Estimates, from a fitted model

ML-estimated electron affinity [eV]
Pnma Ba2H6C6BrN9: 1.99
Cs0.25Rb0.75Au: 1.75
Cl6 Fe1 La2 N1: 3.56
rubidium tetrachloroplatinate: 2.97
P63/mmc W0.94P0.06S2: 4.02
Hg1 In6 Se1 Te9: 4.67
DyS2: 4.43
Xe0.95As0.05: 1.15
Zn1.48Sn0.52N2: 4.29
SnH5CCl3P2: 3.28
Ag2 Ba1 S4 Si1: 3.51